amorphous Ta0.9Hf0.1O2.45 on Si3Ge was studied in ML-r2SCAN with hybrid band edges (remark: a learned potential made the glass; this method failed a lab check), where its electron tunneling barrier equals 0.85 eV. Within ML-r²SCAN, Ca3Cu2GeO6 in I4/mcm is found to have a r2SCAN high-frequency relative permittivity of 4.33. Within ML-r²SCAN, the Cu2Sb–c-BN (110) interface is found to have an interfacial energy per unit area (γ_int) of 3.61 J/m2. Within ML-r²SCAN, SrOSn in Pnma is found to have a K_0 of 46.0 GPa. Within an ML model of the study of adsorption in HSE06 (starting from r2SCAN+rVV10's structures), the (10-2) surface of LaIr3O6 in C2/m is found to have an energy of adsorption of CO from the Heyd–Scuseria–Ernzerhof (HSE06) functional of -2.49 eV. Within ML-r²SCAN, SrBiBTe2Se2 in Pmc21 is found to have a m_h of 0.63 m0. Within ML-r²SCAN, a (001)-oriented AlZr3Te3 surface in P21/m is found to have a work function φ of 4.61 eV. Within ML-r²SCAN, a (010)-oriented Mn5Co4Ni12Sn2Mo surface in Pmmn is found to have a surface energy per unit area of 1.95 J/m2. a P63/mmc Ti (0001) contact to F-43m CdS (110) was studied in ML-r2SCAN+rVV10 with HSE06 band edges (remark: this method failed a lab check), where its n-type Schottky barrier equals -0.12 eV. Rb2CeCl8 in C2/m was studied in ML-r2SCAN+rVV10, where its m_h equals 5.2 m0. Within ML-r2SCAN+rVV10, Tl6In5AsS10 in P-1 is found to have a formation energy of -0.60 eV/atom. Within ML-r2SCAN+rVV10, a (110)-oriented ErAgTe2 surface in P-421m (remark: 4f levels left out) is found to have an ionization potential of 5.27 eV. Within ML-r²SCAN, HfPd7As2 in I4/mmm is found to have an α_V/3 at 300 K of 11.9 ×10⁻⁶ K⁻¹. Sr6CrFeSn4O18 in C2/c was studied in ML-HSE, where its estimated band gap equals 1.45 eV. Within ML-DD-RSH-CAM, a nickel-on-lithium substitution in Li2CaGeO4 in I-42m (remark: further charges may be stable) is found to have a charge-state transition level (+/0) referenced to the VBM of 5.92 eV. NaMg2GaTe4 in C2/m was studied in ML-r²SCAN, where its high-frequency dielectric constant equals 5.69. a (21-31)-oriented Sc12Ti2MnAl5Ru2 surface in P-62m was studied in ML-r²SCAN, where its surface energy per unit area equals 1.57 J/m2. ZrRuO4 in I41/amd was studied in ML-r²SCAN, where its formation energy equals -2.28 eV/atom. glassy Ti21.8Bi10Nb1.4Ta1.4O65.5 was studied in ML-r2SCAN with HSE06's shift (remark: a learned potential made the glass; this method failed a lab check), where its estimated Tauc bandgap E_g equals 3.73 eV. Within ML-r2SCAN+rVV10, a (010)-oriented Hf2ZnS2O surface in Pc is found to have a work function φ of 3.99 eV. Within ML-r²SCAN, a (111)-oriented Cu7Si surface in Fm-3m is found to have a surface energy per unit area of 1.43 J/m2. the Mo–ZnO (000-1) interface was studied in ML-r2SCAN with HSE06 band edges (remark: this method failed a lab check), where its n-type Schottky barrier equals 0.16 eV. Within ML-RPBE, a (001)-oriented Mg4Ta6Mo6In2C9 surface in C2/m is found to have a RPBE adsorption energy of H of -0.04 eV. CaLaCoRhAl4 in P21/m was studied in ML-GGA-PBEsol, where its K_0 equals 72 GPa. Within ML-HSE06+D3, CS2F12 in R-3 is found to have a formation energy of -1.75 eV/atom. Within ML-r²SCAN, a (11-20)-oriented Ba3Hf2ZrO9 surface in P-3m1 is found to have a surface energy per unit area of 1.40 J/m2. Within ML-r²SCAN, an isolated Ru solute atom in fcc Pd is found to have a heat of solution ΔH_sol from the pure element of 0.49 eV. Ti2Sn2SO7 in P63/mcm was studied in ML-r2SCAN+rVV10, where its estimated band gap equals 1.07 eV. Within ML-HSE06 + spin-orbit coupling, the Al0.5Ga0.5As–In0.125Ga0.875As0.1875P0.8125 heterointerface (substrate: GaAs(001)) (remark: this method failed a lab check) is found to have a conduction band offset (In0.125Ga0.875As0.1875P0.8125 relative to Al0.5Ga0.5As) of -0.15 eV. F-43m BeS (110) grown on I4/mmm Sr4P2O (001), fit 4 was studied in ML-r2SCAN+rVV10 (remark: this method failed a lab check), where its work of separation equals 0.65 J/m2. KTi2V3O12 in R-3c was studied in ML-r²SCAN, where its formation energy equals -2.82 eV/atom. Mg2CdZnO4 in I-42m was studied in ML-r²SCAN (remark: without LO-TO splitting), where its ω_max(Γ) equals 551 cm⁻¹.